Estimated by a model fitted to DFT

film of cubic Ge (100) on tetragonal ThOTe (001) by ML-r²SCAN+rVV10 -> work of separation (WoS) 0.94 J/m2
film of tetragonal TaAs (103) on hexagonal Ti (0001) by ML-r²SCAN+rVV10 -> work of separation (WoS) 3.95 J/m2
film of hexagonal Ru (101̄0) on trigonal AgScSe₂ (101̄0) by ML-r²SCAN+rVV10 (remark: this method failed a lab check: work of separation) -> work of separation (WoS) 2.34 J/m2
film of cubic AgCl (110) on cubic ZnSe (110) by ML-r²SCAN+rVV10 -> work of separation (WoS) 0.96 J/m2
Fm-3m SrS(100) on Ibam Ba2ZnAs2(010) by ML-r²SCAN+rVV10 -> work of separation (WoS) 0.44 J/m2
Mg (0001)/TiN (110) interface by ML-r²SCAN+rVV10 (remark: this method has passed no lab check, and failed one on pairs that react) -> interfacial cleavage energy 2.15 J/m2
P-6m2 NbN(10-10) on P63/mmc YCuO2(11-22) by ML-r²SCAN+rVV10 (remark: this method failed a lab check: work of separation) -> work of separation (WoS) 1.36 J/m2
film of tetragonal SrHBr (001) on rhombohedral Ge₄As₂Te₇ (0001) by ML-r²SCAN+rVV10 -> work of separation (WoS) 0.2 J/m2